ordered Ba₀.₈Sr₀.₂O (I4/m, no. 87), P-for-O substitution by ML-r2SCAN with HSE06 band edges (remark: further charges may be stable) → transition level above valence band (0/-1) 2.20 eV
Cu₄SiP₈ (I4₁/a, no. 88), Se-for-P substitution by ML-r2SCAN with HSE06 band edges (remark: further charges may be stable) → transition level above valence band (0/-1) 1.51 eV
Li₄Ca₂MgSi₂N₆ (C2/m, no. 12), Al-for-Si substitution by ML-HSE06 hybrid DFT (remark: further charges may be stable) → transition level above valence band (0/-1) 0.63 eV
LiGeSe₂ (P1̄, no. 2), As-for-Se substitution by ML-r2SCAN with HSE06 band edges (remark: further charges may be stable) → transition level above valence band (0/-1) 0.85 eV
Ba3Li10Si5Sn2Te20 (Pca21), Ba vacancy by ML-r2SCAN+rVV10 with HSE06 band edges (remark: further charges may be stable) → transition level above valence band (0/-1) 0.28 eV
kesterite Cu₂BeSnSe₄, Cu vacancy defect by ML-HSE06 hybrid DFT (remark: further charges may be stable) → transition level above valence band (0/-1) 0.05 eV
HgP2 (I4122), P vacancy by ML-HSE06 hybrid DFT (remark: further charges may be stable) → transition level above valence band (0/-1) 0.66 eV
calcium pyroarsenate (Ca₂As₂O₇) (P2₁/c, no. 14), O vacancy defect by ML-r2SCAN with HSE06 band edges (remark: further charges may be stable) → transition level above valence band (0/-1) 4.68 eV
germanium disulfide (GeS₂) (P4₂/nmc, no. 137), Bi-for-Ge substitution by ML-DD-RSH-CAM (remark: further charges may be stable) → transition level above valence band (0/-1) 1.43 eV
C₁₄H₁₈N₆ (P1̄, no. 2), N vacancy defect by ML-DD-RSH-CAM (remark: further charges may be stable) → transition level above valence band (0/-1) 4.39 eV
BaGe₂As₂ (P4₂mc, no. 105), Ba vacancy defect by ML-r2SCAN+rVV10 with HSE06 band edges (remark: further charges may be stable) → transition level above valence band (0/-1) 0.00 eV
TiNbSbO₆ (P2₁/c, no. 14), Sb vacancy defect by ML-r2SCAN with HSE06 band edges (remark: further charges may be stable) → transition level above valence band (0/-1) 0.98 eV